monolayer zirconium disulfide contacted by niobium disulfide by ML-r2SCAN+rVV10 with HSE06 band edges (remark: this method failed a lab check) → ΦBn 1.13 eV
monolayer platinum diselenide contacted by tin(101) by ML-r2SCAN+rVV10 with HSE06 band edges (remark: this method failed a lab check) → ΦBn 0.73 eV
monolayer WSi2N4 on Td-WTe2 by ML-r2SCAN+rVV10 with HSE06 band edges (remark: this method failed a lab check) → ΦBn 1.58 eV
monolayer MoSSe (S side down) on In(101) by ML-r2SCAN+rVV10 with HSE06 band edges (remark: this method failed a lab check) → ΦBn 0.18 eV
monolayer SnSe2 on Pt(100) by ML-r2SCAN+rVV10 with HSE06 band edges (remark: this method failed a lab check) → ΦBn 0.16 eV
monolayer Sb2Te3 on Ag(100) by ML-r2SCAN+rVV10 with HSE06 band edges (remark: this method failed a lab check) → ΦBn -0.30 eV
monolayer h-BN contacted by molybdenum(100) by ML-r2SCAN+rVV10 with HSE06 band edges (remark: this method failed a lab check) → ΦBn 1.91 eV
monolayer zirconium disulfide contacted by ruthenium dioxide (110) by ML-r2SCAN+rVV10 with HSE06 band edges (remark: this method failed a lab check) → ΦBn 0.60 eV
monolayer WSSe (S side down) contacted by cobalt disilicide (111) by ML-r2SCAN+rVV10 with HSE06 band edges (remark: this method failed a lab check) → ΦBn 1.10 eV
monolayer WSSe (S side down) contacted by zirconium silicon telluride by ML-r2SCAN+rVV10 with HSE06 band edges (remark: this method failed a lab check) → ΦBn 0.94 eV
monolayer molybdenum ditelluride contacted by nickel ditelluride by ML-r2SCAN+rVV10 with HSE06 band edges (remark: this method failed a lab check) → ΦBn 0.74 eV
monolayer h-BN contacted by iridium ditelluride by ML-r2SCAN+rVV10 with HSE06 band edges (remark: this method failed a lab check) → ΦBn 3.79 eV
monolayer zirconium triselenide contacted by bismuth(011̄2) by ML-r2SCAN+rVV10 with HSE06 band edges (remark: this method failed a lab check) → ΦBn 0.43 eV
monolayer Bi2Se3 on PdTe2 by ML-r2SCAN+rVV10 with HSE06 band edges (remark: this method failed a lab check) → ΦBn -0.56 eV
monolayer germanium selenide contacted by copper(100) by ML-r2SCAN+rVV10 with HSE06 band edges (remark: this method failed a lab check) → ΦBn 0.81 eV
monolayer platinum disulfide contacted by tantalum carbide (100) by ML-r2SCAN+rVV10 with HSE06 band edges (remark: this method failed a lab check) → ΦBn 0.75 eV
monolayer germanium selenide contacted by Td-WTe₂ by ML-r2SCAN+rVV10 with HSE06 band edges (remark: this method failed a lab check) → ΦBn 1.45 eV
monolayer phosphorene on Ru(10-10) by ML-r2SCAN+rVV10 with HSE06 band edges (remark: this method failed a lab check) → ΦBn 0.58 eV
monolayer platinum ditelluride contacted by tantalum carbide (100) by ML-r2SCAN+rVV10 with HSE06 band edges (remark: this method failed a lab check) → ΦBn 0.53 eV
monolayer bismuth oxybromide contacted by cadmium(101̄0) by ML-r2SCAN+rVV10 with HSE06 band edges (remark: this method failed a lab check) → ΦBn -0.39 eV
monolayer molybdenum disulfide contacted by palladium ditelluride by ML-r2SCAN+rVV10 with HSE06 band edges (remark: this method failed a lab check) → ΦBn 0.65 eV
monolayer hafnium disulfide contacted by hafnium(101̄0) by ML-r2SCAN+rVV10 with HSE06 band edges (remark: this method failed a lab check) → ΦBn 0.47 eV
monolayer MoSSe (S side down) contacted by titanium nitride (100) by ML-r2SCAN+rVV10 with HSE06 band edges (remark: this method failed a lab check) → ΦBn 0.14 eV
monolayer bismuth oxybromide contacted by purple plague (111) by ML-r2SCAN+rVV10 with HSE06 band edges (remark: this method failed a lab check) → ΦBn -0.49 eV
monolayer MoSSe (Se side down) contacted by tantalum nitride (100) by ML-r2SCAN+rVV10 with HSE06 band edges (remark: this method failed a lab check) → ΦBn 0.45 eV
monolayer molybdenum diselenide contacted by platinum(110) by ML-r2SCAN+rVV10 with HSE06 band edges (remark: this method failed a lab check) → ΦBn 0.94 eV
monolayer α-In2Se3 (tetrahedral In down) on NiAl(110) by ML-r2SCAN+rVV10 with HSE06 band edges (remark: this method failed a lab check) → ΦBn 0.56 eV
monolayer h-BN contacted by thallium(0001) by ML-r2SCAN+rVV10 with HSE06 band edges (remark: this method failed a lab check) → ΦBn 2.17 eV
monolayer zirconium nitride chloride contacted by nickel disilicide (111) by ML-r2SCAN+rVV10 with HSE06 band edges (remark: this method failed a lab check) → ΦBn 0.25 eV
monolayer bismuth telluride contacted by silver(100) by ML-r2SCAN+rVV10 with HSE06 band edges (remark: this method failed a lab check) → ΦBn -0.81 eV
monolayer antimonene contacted by lead(100) by ML-r2SCAN+rVV10 with HSE06 band edges (remark: this method failed a lab check) → ΦBn 0.68 eV
monolayer BiOCl on ZrSiSe by ML-r2SCAN+rVV10 with HSE06 band edges (remark: this method failed a lab check) → ΦBn 0.22 eV